Calculated results with some random noise added

| Compound | Symmetry | System | Theory | Remark | Result |
|---|---|---|---|---|---|
| monoclinic HfO2 | - | nearest-neighbor pair of Sn substituting for Hf and a C_O substitution | approximate HSE06 | - | binding energy (positive if they attract) (C_O(+2) + Sn_Hf(0) → C_O–Sn_Hf(+2)) 1.13 eV |
| diamond cubic Si | Fd-3m | In_Si-O_i complex | approximate HSE06 | - | charge-conserving binding energy for In_Si(-1) + O_i(0) → In_Si–O_i(-1) -0.42 eV |
| zinc-blende GaAs | F-43m | Se on As's site next to Se on As's site | approximate HSE06 | - | binding energy with pair and constituents neutral -0.17 eV |
| bulk 2H-MoS2 | - | substitutional Se on the S sublattice beside Cl replacing a S atom | approximate HSE06 | Cl_S–Se_S(0) has its parts in two layers | binding energy (positive if they attract) (Cl_S(0) + Se_S(0) → Cl_S–Se_S(0)) 0.08 eV |
| cubic BN | - | vacancy left by a missing B atom directly beside the C-on-N substitution | approximate HSE06 | C_N–v_B(-3) may not be converged; C_N–v_B can rearrange into a lower defect | pair binding energy at total charge -3 -0.66 eV |
| CuAu-I ordered InGaAs2 | P-4m2 | In monovacancy and substitutional Te on the As site side by side, an ordered alloy | approximate HSE06 | v_In can rearrange into a lower defect | energy lowering upon pairing, Te_As(+1) + v_In(-2) + e⁻ → Te_As–v_In(-2) 1.58 eV |
| bixbyite In2O3 | Ia-3 | nearest-neighbor pair of Zn at an In site and substitutional Mg on the In sublattice | approximate HSE06 | - | binding energy (positive if they attract) (between neutral defects) 1.31 eV |
| hexagonal La2O3 | P-3m1 | Al on La's site next to Y on La's site | approximate HSE06 | the host may rearrange around Al_La–Y_La(+1) | fixed-charge binding energy (q = +1) 0.1 eV |
| diamond-cubic Ge | Fd-3m | B on Ge's site next to interstitial F | approximate HSE06 | - | binding energy (positive if they attract) (between neutral defects) 0.92 eV |
| 3C-SiC | - | complex of substitutional C on the Si sublattice and N substituting for C | approximate HSE06 | - | fixed-charge binding energy for C_Si(0) + N_C(+1) + e⁻ → C_Si–N_C(0) 0.8 eV |
| α-quartz SiO2 | P3221 | complex of As on the Si site and F on the O site | approximate HSE06 | - | binding energy (positive if they attract) (Fermi level at the valence band's top) -0.99 eV |
| zinc-blende ZnSe | - | one In atom in place of a host Zn atom next to the V_Se defect | approximate HSE06 | - | binding energy (positive if they attract) (between neutral defects) 1.65 eV |
| Cu2O | Pn-3m | Mg atom occupying a Cu site paired with a Na_Cu substitution | approximate HSE06 | the host may rearrange around Mg_Cu–Na_Cu(-1); the host may rearrange around Mg_Cu(-1) | binding energy for Mg_Cu(-1) + Na_Cu(0) → Mg_Cu–Na_Cu(-1) 0.78 eV |
| α-Al2O3 | - | complex of La at an Al site and La on the Al site | approximate HSE06 | - | binding energy for E_F pinned at the valence band's top -0.37 eV |
| HfZrO4 | Pc | titanium on the hafnium site beside gallium replacing a hafnium atom, an ordered alloy | approximate HSE06 | the host may rearrange around Ga_Hf–Ti_Hf(+1); the host may rearrange around Ga_Hf(+1) | energy released by the reaction Ga_Hf(+1) + Ti_Hf(0) → Ga_Hf–Ti_Hf(+1) 0.04 eV |
| wurtzite GaN | P63mc | C_N-S_N pair | approximate HSE06 | - | association energy for C_N(-1) + S_N(+1) → C_N–S_N(0) 0.39 eV |
| zircon, ZrSiO4 | - | Al substituting for Si next to a single H interstitial | approximate HSE06 | - | charge-conserving binding energy for Al_Si(0) + H_i(+1) → Al_Si–H_i(+1) 0.07 eV |
| wurtzite AlN | - | nearest-neighbor pair of interstitial H and Ti in place of one Al atom | approximate HSE06 | - | binding energy (positive if they attract) (Ti_Al(+1) + H_i(+1) → Ti_Al–H_i(+2)) -0.37 eV |
| wurtzite ZnO | - | Al on Zn's site next to Cu on Zn's site | approximate HSE06 | - | pair binding energy for a Fermi level at mid-gap 0.23 eV |
| α-SnO | P4/nmm | complex of a K_Sn substitution and a V_O vacancy | approximate HSE06 | - | binding energy for K_Sn(-1) + v_O(+2) → K_Sn–v_O(+1) 0.65 eV |
| β-Ga2O3 | - | 1NN complex of one Ca atom in place of a host Ga atom with one Li atom in place of a host Ga atom | approximate HSE06 | the host may rearrange around Ca_Ga–Li_Ga(+1) | complex binding energy with E_F at the host's own trapped hole's level 1.42 eV |
| monoclinic ZrO2 | - | first-neighbour pair formed by one F atom in an interstitial position and F substituting for O | approximate HSE06 | F_O–F_i can rearrange into a lower defect; the host may rearrange around F_i(0); F_i can rearrange into a lower defect | binding energy with pair and constituents neutral 4.32 eV |
| rock-salt MgO | - | vacancy left by a missing Mg atom directly beside a single F atom replacing O | approximate HSE06 | - | energy gain upon F_O(+1) + v_Mg(+1) → F_O–v_Mg(+2) 1.13 eV |
| zinc-blende GaP | F-43m | O_P-H_i pair | approximate HSE06 | - | binding energy of the neutral pair 2.27 eV |
| bulk 2H-WSe2 | - | 1NN complex of the V_W defect with a single N atom replacing Se | approximate HSE06 | N_Se–v_W(0) is lower with its parts further apart | binding energy (positive if they attract) (between neutral defects) -0.16 eV |
| zinc-blende InP | - | Zn_In-V_In pair | approximate HSE06 | Zn_In–v_In can rearrange into a lower defect; v_In can rearrange into a lower defect | charge-conserving binding energy for Zn_In(-1) + v_In(-2) → Zn_In–v_In(-3) -0.39 eV |
| β-Si3N4 | - | C_Si-V_N pair | approximate HSE06 | C_Si–v_N can rearrange into a lower defect | fixed-charge binding energy for C_Si(-1) + v_N(-1) → C_Si–v_N(-2) 1.96 eV |
| HfSiO4 | I41/amd | vacancy of Hf next to interstitial H | approximate HSE06 | the host may rearrange around v_Hf–H_i(+2); the host may rearrange around v_Hf(+1) | binding energy (positive if they attract) (v_Hf(+1) + H_i(+1) → v_Hf–H_i(+2)) 1.24 eV |
| diamond | - | B on the C site next to a Be_C substitution | approximate HSE06 | - | complex binding energy, B_C(-1) + Be_C(-1) → B_C–Be_C(-2) -1.06 eV |
| anatase TiO2 | - | N at an O site beside N at an O site | approximate HSE06 | N_O–N_O(+8) has rearranged away from the named sites; N_O–N_O(+8) may not be converged; a level of N_O–N_O may be missing | energy gain upon N_O(+4) + N_O(+4) → N_O–N_O(+8) -0.26 eV |
| tetragonal SrTiO3 | - | Na-on-Sr substitution adjacent to substitutional Al on the Ti site | approximate HSE06 | sensitive to the host's soft mode; the perfect host can distort, which the reference lacks; the host may rearrange around Al_Ti–Na_Sr(0) | pair binding energy for a Fermi level at the host's own trapped hole's level 0.49 eV |
| c-BAs | - | H_i defect next to one Be atom in place of a host B atom | approximate HSE06 | - | fixed-charge binding energy for Be_B(-1) + H_i(+1) → Be_B–H_i(0) 1.21 eV |